Estimates, from a fitted model

Table. ML-estimated bandgap [eV].
Sr0.2Eu0.8Cl2: 3.7
LuBr0.35Cl0.65O: 5.9
Dy2Se3: 1.8
Mg0.7Cu0.3O: 1.9
R-3c Rb4BaI6: 5.2
K2NbLiS4: 3.0
InGeAsSe: 0.8
AgIn0.9Sc0.1O2: 2.8
R-3m AgBiO2: 2.1
Ag3NaSe4Ti: 1.6
K12ZnSn3Cl20: 4.1
Cu3AsS3.75Se0.25: 1.3
Co0.02Cu1.98O: 2.3
Sb2Sn2Te2Se3: 0.60
Cr1.78Al0.2Se3: 0.9
RhAuO2: 1.6
In2GaN2.97As0.03: 1.4
Sr2Ge0.05Si0.95O4: 6.3
Ba3B0.16In1.84P4O16: 4.2
In0.68Al0.32GeTe3: 1.0
Rb7Ni4SbP4Se16: 1.2
Ni2Mo3O17S3: 2.6
Gd3Tl9Ga2Ag2S13: 1.8
CsYGeS4: 3.3
Pnma EuClBr: 3.4
Ge2Sb2S3O2: 1.9
RbZn4Ga5Se12: 2.4
KBaP: 1.3
Li1.95K0.05PrN5O15: 4.7
RbI3: 1.7
AgMnC3O3: 2.8
Li1.01Cu0.32Cr0.501Mn1.169O4: 1.3